Estimated by a model fitted to DFT

Compound; Method; Remark; Result
ZrNi3(0001) on MgH2(101); ML-predicted r2SCAN+rVV10; this method failed a lab check: work of separation; separation work 2.25 J/m²
IrGe(001) on Pd(111); ML-predicted r2SCAN+rVV10; -; separation work 3.41 J/m²
Pm-3m Pd3Sn(100) on Fm-3m AgCl(100); ML-predicted r2SCAN+rVV10; this method failed a lab check: work of separation; separation work 1.53 J/m²
Pa-3 MgSe2(100) on C2/m CuNbO3(110); ML-predicted r2SCAN+rVV10; -; separation work 1.03 J/m²
bcc W(100) on Er(0001); ML-predicted r2SCAN+rVV10; -; separation work 4.05 J/m²
tetragonal GeO2(100) on rhombohedral InSe(0001); ML-predicted r2SCAN+rVV10; -; separation work 0.21 J/m²
ThSe(100) on tetragonal ZrO2(001); ML-predicted r2SCAN+rVV10; this method failed a lab check: work of separation; separation work 1.06 J/m²
YB2(10-11) on Nb3Au(100); ML-predicted r2SCAN+rVV10; -; separation work 3.36 J/m²
Rb3AuO(110) on rhombohedral LaAlO3(11-20); ML-predicted r2SCAN+rVV10; -; separation work 0.47 J/m²
P-3m1 CaMg2Bi2(10-11) on P-3m1 SrMg2Bi2(10-11); ML-predicted r2SCAN+rVV10; -; separation work 0.98 J/m²
La(001) deposited on rock salt-structured TiC(110); ML-predicted r2SCAN+rVV10; this method has passed no lab check, and failed one on pairs that react; ideal work of separation (W_sep) 3.29 J/m²
Pbcn V2C(010) on P6/mmm TaB2(10-11); ML-predicted r2SCAN+rVV10; -; separation work 4 J/m²
Cu(111) on As(0001); ML-predicted r2SCAN+rVV10; -; separation work 1.35 J/m²
ThN(100) on Sr(0001); ML-predicted r2SCAN+rVV10; -; separation work 1.02 J/m²
HfTe2(0001) on TaO2(100); ML-predicted r2SCAN+rVV10; -; separation work 0.39 J/m²
Im-3m Na(111) on P21/m TaSe3(10-1); ML-predicted r2SCAN+rVV10; -; separation work 1.12 J/m²
Ni2Si(100) on CoGe(001); ML-predicted r2SCAN+rVV10; -; separation work 3.94 J/m²
ThIr5(0001) on Sr2ZnN2(001); ML-predicted r2SCAN+rVV10; this method failed a lab check: work of separation; separation work 2.17 J/m²
Au(100) on TiSi2(001) [Cmcm]; ML-predicted r2SCAN+rVV10; -; separation work 2.65 J/m²
TaAs2(10-1) on Nb21S8(100); ML-predicted r2SCAN+rVV10; -; separation work 2.54 J/m²
KErTe2(11-20) on ε-GaSe(0001); ML-predicted r2SCAN+rVV10; -; separation work 0.25 J/m²
NbIr3(111) on Hf2Ge(112); ML-predicted r2SCAN+rVV10; -; separation work 4.58 J/m²
NbAs(001) on BaPbO3(121); ML-predicted r2SCAN+rVV10; this method failed a lab check: work of separation; separation work 4.71 J/m²
Pm-3n V3Sb(110) on P21/m TiS3(001); ML-predicted r2SCAN+rVV10; this method failed a lab check: work of separation; separation work 4.86 J/m²